Throughout this document, values are a machine-learned model's estimates of what the named functional would produce, not calculations or measurements. Some random noise has been added.

System: substitutional Bi on the O site immediately neighbouring one F atom in an interstitial position in HfO2 (P21/c); functional: ML-estimated HSE06; neutral-pair binding energy: about 2.18 eV.
We report the ML-estimated HSE06 pair binding strength (energy by which the neutral pair lies below its separate neutral constituents) for Bi substituting for Se paired with substitutional Mg on the Mo site at nearest-neighbour distance in monolayer MoSe2 as 1.5 eV.
The binding energy (drop in energy from two distant neutral defects to one neutral pair) that ML-estimated HSE06 assigns to the defect formed when a vacancy left by a missing Sc atom captures the Co interstitial in Sc2O3 is about 8.73 eV.
Applied to a defect pair in bulk 2H-WSe2 with an extra Al atom between lattice sites next to an interstitial Ti atom, ML-estimated HSE06 gives the binding energy (cost of moving the two defects far apart, all species neutral) as 1.0 eV.
Next is an interstitial H atom directly beside one Fe atom in place of a host Zn atom in zinc-blende ZnSe, where ML-estimated HSE06 puts the complex binding energy (sum of the two neutral formation energies minus that of the neutral pair) at about 2.2 eV.
Method: ML-estimated HSE06; property: pair binding energy (energy of the isolated neutral defects minus that of the neutral pair); structure: the Ag_i defect and one Sc atom in an interstitial position side by side in β-Si3N4; value: 0.4 eV.
Checked the ML-estimated HSE06 defect-defect binding energy for a pair of adjacent defects in SnO2 (P42/mnm) comprising one S atom in place of a host O atom and one Hf atom in an interstitial position (remark: all defects neutral) and got about 0.6 eV.
Modelling the C interstitial next to the F_S substitutional defect in zinc-blende ZnS with ML-estimated HSE06, one finds that the association energy (energy released on pairing, with all species neutral) is about 3.0 eV.
Result for one Re atom in place of a host Cu atom in the first coordination shell of Fe at an interstitial site in Cu2O, ML-estimated HSE06 level, pair dissociation energy (energy needed to split the neutral pair into isolated neutral defects): 2.0 eV.
Going by ML-estimated HSE06, the neutral complex binding energy for rhombohedral LaAlO3 containing interstitial S and a single Nb atom replacing Al as nearest neighbours should be about 3.9 eV.
Turning to a pair of adjacent defects in wurtzite GaN comprising an interstitial Pd atom and the F interstitial, the ML-estimated HSE06 defect binding energy (pair and separate parts all uncharged, positive means bound) amounts to about 2.8 eV.
Next is a single Zr interstitial as a nearest neighbour of one P atom in place of a host C atom in C (Fd-3m), where ML-estimated HSE06 puts the pair binding strength (energy by which the neutral pair lies below its separate neutral constituents) at 2.18 eV.
The pair binding strength (energy by which the neutral pair lies below its separate neutral constituents) for a complex of a single Si atom replacing O and La at a site normally held by In at nearest-neighbour separation in bixbyite In2O3, according to ML-estimated HSE06, is 0.2 eV.
Going by ML-estimated HSE06, the neutral-pair binding energy for interstitial Mn and one Mn atom in an interstitial position side by side in bulk hexagonal BN should be 1.4 eV.
